Predictions of a model fitted to DFT for real and hypothetical materials.

[ML-DFT (r2SCAN)] a-Ta–Al–Y–O (13.2 at.% Ta, 13.2 at.% Al, 8.3 at.% Y and 65.3 at.% O) (remark: a learned potential made the glass): ΔE_form = -3.21 eV/atom
[ML-DFT (r2SCAN)] a-Al–Y–Si–O (22.5 at.% Al, 10.1 at.% Y, 6.2 at.% Si and 61.2 at.% O) (remark: a learned potential made the glass): ΔE_form = -3.28 eV/atom
[ML-DFT (r2SCAN)] a-Mg–Si–Y–O (17.6 at.% Mg, 17.6 at.% Si, 4.8 at.% Y and 60 at.% O) (remark: a learned potential made the glass): ΔE_form = -3.06 eV/atom
[ML-DFT (r2SCAN)] a-Si–Mg–O–N (33.8 at.% Si, 2.2 at.% Mg, 52.5 at.% O and 11.5 at.% N) (remark: a learned potential made the glass): ΔE_form = -2.50 eV/atom
[ML-DFT (r2SCAN)] a-Si–Mg–Sc–O–N (30.1 at.% Si, 4.1 at.% Mg, 3.4 at.% Sc, 48 at.% O and 14.3 at.% N) (remark: a learned potential made the glass): ΔE_form = -2.48 eV/atom
[ML-r2SCAN+D3] a-SiS (atomic ratio Si:S = 28:72) (remark: a learned potential made the glass): ΔE_form = -0.56 eV/atom
[ML-r2SCAN+D3] amorphous Ge35As10Se55 (remark: a learned potential made the glass): ΔE_form = -0.13 eV/atom
[ML-r2SCAN+D3] a-AsSbSe (atomic ratio As:Sb:Se = 18:10:72) (remark: a learned potential made the glass): ΔE_form = -0.02 eV/atom
[ML-DFT (r2SCAN)] amorphous Sb92Ta8 oxide (remark: a learned potential made the glass): ΔE_form = -1.83 eV/atom
[ML-DFT (r2SCAN)] amorphous La41Se37Al22 oxynitride with 8% N (remark: a learned potential made the glass): ΔE_form = -2.66 eV/atom
[ML-r2SCAN+D3] a-GeAsSe (atomic ratio Ge:As:Se = 7:13:80) (remark: a learned potential made the glass): ΔE_form = -0.01 eV/atom
[ML-r2SCAN+D3] a-GeSiAsTeS (atomic ratio Ge:Si:As:Te:S = 6:11:15:19:49) (remark: a learned potential made the glass): ΔE_form = -0.24 eV/atom
[ML-DFT (r2SCAN)] amorphous Ga89Al8Sc3 oxide (remark: a learned potential made the glass): ΔE_form = -2.35 eV/atom
[ML-r2SCAN+D3] a-SiSbTeSe (atomic ratio Si:Sb:Te:Se = 9:15:61:15) (remark: a learned potential made the glass): ΔE_form = -0.02 eV/atom
[ML-DFT (r2SCAN)] a-Y–Si–Ta–Ga–O (14.4 at.% Y, 10.2 at.% Si, 7 at.% Ta, 3.5 at.% Ga and 64.9 at.% O) (remark: a learned potential made the glass): ΔE_form = -3.24 eV/atom
[ML-DFT (r2SCAN)] a-Si–Al–La–O (28.2 at.% Si, 3.4 at.% Al, 2.7 at.% La and 65.6 at.% O) (remark: a learned potential made the glass): ΔE_form = -3.00 eV/atom
[ML-r2SCAN+D3] GaSb metallic glass (atomic ratio Ga:Sb = 81:19) (remark: a learned potential made the glass): ΔE_form = -0.35 eV/atom
[ML-DFT (r2SCAN)] a-Al–Sc–O–N (35.8 at.% Al, 7.3 at.% Sc, 40.9 at.% O and 15.9 at.% N) (remark: a learned potential made the glass): ΔE_form = -2.62 eV/atom
[ML-r2SCAN+D3] amorphous Sb9As10Te3Se78 (remark: a learned potential made the glass): ΔE_form = 0.02 eV/atom
[ML-DFT (r2SCAN)] a-Si–Al–O–N (20 at.% Si, 18.5 at.% Al, 49.2 at.% O and 12.3 at.% N) (remark: a learned potential made the glass): ΔE_form = -2.57 eV/atom
[ML-r2SCAN+D3] a-SiTe (atomic ratio Si:Te = 61:39) (remark: a learned potential made the glass): ΔE_form = -0.01 eV/atom
[ML-r2SCAN+D3] a-MgGeSbSe (atomic ratio Mg:Ge:Sb:Se = 7:31:22:40) (remark: a learned potential made the glass): ΔE_form = -0.19 eV/atom
[ML-DFT (r2SCAN)] a-Si–Al–O–N (23 at.% Si, 14.7 at.% Al, 50.4 at.% O and 11.8 at.% N) (remark: a learned potential made the glass): ΔE_form = -2.57 eV/atom
[ML-r2SCAN+D3] a-SiAsTe (atomic ratio Si:As:Te = 10:23:67) (remark: a learned potential made the glass): ΔE_form = 0.09 eV/atom